Estimated by a model fitted to DFT

{"compound": "MoSi2(110) [I4/mmm]/Cr3C(010) [Pnma]", "method": "ML-r²SCAN+rVV10", "work of separation W_sep [J m-2]": 5.33}